Estimates from a network trained on simulations for known or invented materials.

Calculations on CuPd(110) bonded to LiF(001) with ML-r2SCAN+rVV10 (remark: this method failed a lab check) yield an equilibrium contact angle of 139 °.
With ML-r2SCAN+U, we obtain for tetragonal mercury iron molybdenum oxide (HgFeMoO4) in No. 119 a net spin moment of 0.00 μB/atom.